According to ML-r2SCAN meta-GGA, V5SiC2 (Immm) has an E_f of -0.5 eV/atom.
According to an ML model of a learned potential, a-S0.71Ge0.18Se0.06Sb0.05 has a density of 2.6 g cm⁻³.